Estimates, from a fitted model

cubic Rb2MoBr6 (Fm-3m) features an ML-estimated elastic constant C11 of 17.4 GPa.